Estimated by a model fitted to DFT

With ML-predicted HSE06, we obtain for a complex of a lithium interstitial and an extra, interstitial sodium atom in monoclinic HfO2 (remark: shallow levels aren't counted) a +2/0 transition level relative to the CBM (downward) of 0.63 eV.
Calculations on a vacancy left by a missing Si atom directly beside Fe at an interstitial site in 3C-SiC with surrogate HSE06 (remark: shallow levels aren't counted) yield a location of ε(+1/0) above the valence band edge of 1.15 eV.